## CsAcTe2 [P63/mmc], neutral Te vacancy, Te-rich
ML-r²SCAN+rVV10 results
E_form: 4.6 eV

## Bi(0001) on LaAlO3(10−14) (rhombohedral perovskite structure)
ML-r²SCAN+rVV10 results
remark: this method failed a lab check
work of separation: 0.4 J/m2

## a-Zr₀.₉Sr₀.₁O₁.₉ on top of GaP
ML-r²SCAN with hybrid band edges results
remark: a learned potential made the glass; this method failed a lab check
conduction band offset (Zr₀.₉Sr₀.₁O₁.₉ minus GaP): 1.1 eV

## amorphous Ti₀.₄₈B₀.₃₉La₀.₁₃O₁.₇₄
ML-r²SCAN+rVV10 results
remark: a learned potential made the glass
material density: 3.7 g/cc

## K₆O₅Pb₂ [P1̄], vacant Pb site (VPb)
ML-r²SCAN with HSE06 band edges results
remark: further charges may be stable
ε(+/0) − E_v: 0.8 eV

## Zn2ScCr3S8 [R-3m], at 300 K
ML-r²SCAN results
phonon thermal conductivity of the isotopically pure crystal: 16 W/(m K)

## amorphous Sb13Te59Se28
ML-r²SCAN with HSE06's shift results
remark: a learned potential made the glass; this method failed a lab check
estimated Tauc-plot optical bandgap: 0.6 eV

## Eu3O4Br [Cmcm]
ML-r²SCAN results
effective mass (holes): 5 m0